Estimated by a model fitted to DFT

| Compound | Theory | Remark | Result |
|---|---|---|---|
| osmium(10-11)/YPt2(110) | estimated r²SCAN+rVV10 | - | work of interfacial separation 3.94 J/m2 |
| Im-3m Nb(100) on P-3m1 Pr2O2S(01-11) | estimated r²SCAN+rVV10 | this method failed a lab check: work of separation | work of interfacial separation 1.67 J/m2 |
| Nb3B4(001)/lead chlorofluoride (001) | estimated r²SCAN+rVV10 | this method failed a lab check: work of separation | work of interfacial separation 1.2 J/m2 |
| scandium monogermanide (001)/actinium(111) | estimated r²SCAN+rVV10 | - | work of interfacial separation 1.86 J/m2 |
| hafnium dodecaboride (100)/Ti2AlC(0001) | estimated r²SCAN+rVV10 | - | work of interfacial separation 5.26 J/m2 |
| tantalum pentoxide (110)/magnesium bromide (0001) | estimated r²SCAN+rVV10 | - | work of interfacial separation 0.29 J/m2 |
| Hf3Te2(001)/TbHg(111) | estimated r²SCAN+rVV10 | - | work of interfacial separation 1.31 J/m2 |
| silver(111)/chromium(100) | estimated r²SCAN+rVV10 | - | work of interfacial separation 2.22 J/m2 |
| Ti2AlN(0001)/scandium dodecaboride (111) | estimated r²SCAN+rVV10 | - | work of interfacial separation 8.52 J/m2 |
| IrGe4(10-11)/palladium(100) | estimated r²SCAN+rVV10 | - | work of interfacial separation 3.44 J/m2 |
| Fm-3m NbC(100) on P63/mmc VP(10-10) | estimated r²SCAN+rVV10 | - | work of interfacial separation 1.26 J/m2 |
| disilicon dinitride oxide (110)/Ba2ZrS4(001) | estimated r²SCAN+rVV10 | - | work of interfacial separation 2.02 J/m2 |
| barium hexafluorostannate (01-12)/rubidium bromide (100) | estimated r²SCAN+rVV10 | - | work of interfacial separation 0.35 J/m2 |
| Nb3Te(111)/rhodium(111) | estimated r²SCAN+rVV10 | - | work of interfacial separation 4.82 J/m2 |
| platinum diselenide (0001)/hexagonal lanthanum(0001) | estimated r²SCAN+rVV10 | - | work of interfacial separation 2.18 J/m2 |
| Fm-3m Rh(110) on P42/mnm CrO2(100) | estimated r²SCAN+rVV10 | - | work of interfacial separation 2.24 J/m2 |
| iron platinum (101)/HfMo2(111) | estimated r²SCAN+rVV10 | - | work of interfacial separation 4.76 J/m2 |
| CuPd(110) on TiSi(001) (FeB structure) | estimated r²SCAN+rVV10 | this method has passed no lab check, and failed one on pairs that react | work of separation (WoS) 3.66 J/m2 |
| La10Si8O3(10-10)/HfIr3(111) | estimated r²SCAN+rVV10 | - | work of interfacial separation 3.46 J/m2 |
| Ni2In3(0001)/germanium selenide (100) | estimated r²SCAN+rVV10 | this method failed a lab check: work of separation | work of interfacial separation 0.84 J/m2 |
| AuSn4(010)/nickel ditelluride (0001) | estimated r²SCAN+rVV10 | - | work of interfacial separation 0.53 J/m2 |
| molybdenum disilicide (101)/titanium aluminide (101) | estimated r²SCAN+rVV10 | - | work of interfacial separation 3.4 J/m2 |
| platinum ditelluride (0001)/lanthanum fluoride selenide (0001) | estimated r²SCAN+rVV10 | this method failed a lab check: work of separation | work of interfacial separation 0.54 J/m2 |
| Pm-3m LaMg(111) on Fddd TiSi2(111) | estimated r²SCAN+rVV10 | - | work of interfacial separation 2.69 J/m2 |